Machine-learning estimates, not calculations

1. rhombohedral bismuth(01-15)/tetragonal tantalum arsenide (103) stack: surrogate r2SCAN+rVV10 interface separation energy 0.8 J m-2
2. R-3m PtCoO2(0001) on Fm-3m Rb2Se(110): surrogate r2SCAN+rVV10 (remark: this method failed a lab check: work of separation) interface separation energy 1.7 J m-2
3. orthorhombic BiTi8O7(010)/hexagonal molybdenum phosphide (10-11) stack: surrogate r2SCAN+rVV10 interface separation energy 2.7 J m-2
4. β-Ta2N(0001)/hexagonal niobium diboride (10-11) stack: surrogate r2SCAN+rVV10 interface separation energy 5.2 J m-2